Note: every value here is a machine-learned estimate of the named method's result; none was calculated or measured. Some random noise has been added.

The association energy (positive means attraction) for neutral pair from neutral constituents for Sb on B's site next to interstitial Pt in BN (F-43m), according to ML-predicted HSE06, is 2.5 eV.
Evaluating the pair binding energy (positive = bound) for neutral defects for a Hf–Ti defect pair (Hf_{La}–Ti_{Al}) in rhombohedral perovskite LaAlO₃ with ML-predicted HSE06 gives 0.7 eV.
The pairing energy (positive if bound) for neutral defects that ML-predicted HSE06 assigns to the nitrogen–aluminum complex (N(i)–Al(i)) in monoclinic ZrO2 is 4.0 eV.
The value we adopt for the ML-predicted HSE06 binding energy (drop in energy from two distant neutral defects to one neutral pair) of a single gold adatom adjacent to the lithium adatom in monolayer WSe2 is 2.0 eV.
Turning to a P–Cu defect pair (P(Sc)–Cu(i)) in cubic scandium(III) oxide, the ML-predicted HSE06 binding energy of the complex for neutral defects (energy cost of separating the pair) amounts to 1.9 eV.
The pair binding energy for neutral pair from neutral constituents (positive = bound) that ML-predicted HSE06 assigns to Cr on La's site next to interstitial Sc in hexagonal La2O3 (P-3m1) is about 2.6 eV.
